At the ML-r²SCAN+rVV10 level, Ti2IrTe6 (C2/m) shows a predicted band gap of 0.00 eV.
According to ML-r²SCAN+rVV10, CdBeSi2N4 (Pmn21, #31) has a predicted band gap of 3.46 eV.